# Neural-network predictions (not simulated directly)

When rhombohedral Y$_{2}$SrO (No. 166) is calculated with ML-DFT-r2SCAN, the plasma frequency is 2.24 eV. When CoAl6Ge2 (P-62m) is calculated with ML-r²SCAN+rVV10, from the Fermi surface, the average unscreened plasma frequency is 5.05 eV. When hexagonal Rh$_{3}$HoB$_{2}$ (No. 191) is calculated with ML-DFT-r2SCAN, the plasma frequency is 4.87 eV. We ran ML-DFT-r2SCAN on tetragonal Cu$_{12}$Ge$_{3}$As (No. 136) and found that its plasma frequency is 6.31 eV. We ran ML-DFT-r2SCAN on hexagonal Zr$_{12}$SiSnTe$_{4}$ (No. 189) and found that its plasma frequency is 2.02 eV. We ran ML-DFT-r2SCAN on monoclinic Y$_{4}$CTe$_{2}$ (No. 12) and found that its plasma frequency is 2.17 eV. When monoclinic Pd$_{2}$Fe$_{2}$Ti$_{3}$Si$_{4}$ (No. 6) is calculated with ML-DFT-r2SCAN, the plasma frequency is 1.48 eV. When Pt5AuIn6 (P2/m) is calculated with ML-DFT-r2SCAN, the plasma frequency is 6.87 eV.